Estimates, from a fitted model

For each compound: ML-estimated fundamental gap [electronvolts]; ML-estimated bulk modulus [GPa]
rubidium molybdenum bromide (RbMoBr$_7$) 1.62 11.9
MgGeS$_3$ 2.96 48.0
K1.4Rb2.6Zr3Se15 1.84 21.7
Pnma BiO0.05S0.95I 1.52 23.6
AgNb$_2$AsO$_{10}$ 2.59 62
iron gallium oxide (Fe$_{1.5}$Ga$_{0.5}$O$_3$) 2.22 211
thallium indium gallium oxide (Tl$_2$InGaO$_4$) 2.76 70
Tl$_{0.8}$K$_{1.2}$TeS$_3$ 2.04 18.7
terbium neodymium bromide (Tb$_{0.3}$Nd$_{0.7}$Br$_3$) (Cmcm) 4.19 28.8
chromium copper oxide (CrCu$_2$O$_5$) 1.43 54
NaIn0.6Ga0.4Se2 2.60 29.5
AlTl2InSe4 1.59 26.9
BaCr2O6 1.43 62
BaGa$_2$Si$_{0.5}$Ge$_{0.5}$S$_6$ 3.48 43.3
La$_5$As$_2$Se$_{0.09}$S$_{8.91}$Cl$_3$ 2.83 48.1
aluminum manganese oxide (Al$_{1.96}$Mn$_{0.04}$O$_3$) 5.84 239
Re3P0.56N6.44 1.08 238
PAg(ClO4)2 4.18 23.8
SrZrS0.77Se2.23 1.50 61
Ga$_{0.02}$B$_{1.98}$Se$_3$ 2.23 21.9
Sr$_{1.5}$Hg$_{1.5}$GeSb$_2$Se$_8$ 1.50 33.2
rubidium sodium manganese nitride (Rb$_2$NaMnN$_4$) 1.78 31.7
praseodymium gadolinium scandium oxide (Pr$_{0.92}$Gd$_{0.08}$ScO$_3$) 5.68 177
potassium thiogallate (R$\bar{3}$m) 3.55 30.2
KInSiS4 3.39 22.3
cesium niobium sulfide (CsNbS$_3$) 1.28 21.8
calcium barium copper oxide (Ca$_{0.75}$Ba$_{0.25}$Cu$_2$O$_3$) 0.91 70
InP0.72Sb0.28 0.85 62
zinc bromide (Zn$_{0.8}$Br$_{0.2}$) 2.02 43.0
Na2Hg(SnSe3)2 1.97 21.0
Bi$_4$Mn$_2$Eu$_4$Rb$_2$O$_{15}$ 2.09 81
Y0.1Al0.9N 5.06 185